Surrogate-model predictions

ML-estimated r2SCAN gives Te migration by the vacancy mechanism in HfO2 (Pca21) (polar orthorhombic, on O's site, paired with a vacancy of O, charge -2) a kinetic barrier to long-range diffusion of 3.58 eV.
ML-predicted r2SCAN predicts that Hf substituting Si and migrating via a Si vacancy in the +1 charge state in 4H-SiC has a migration enthalpy of 5.16 eV.
ML-estimated HSE06 gives interstitial carbon diffusion in ZrO2 (P42/nmc) (tetragonal, charge +4) a migration barrier of 1.5 eV.
ML-HSE06 gives the -1 state of interstitial As in Y3Al5O12 (garnet) a diffusion barrier of 0.73 eV.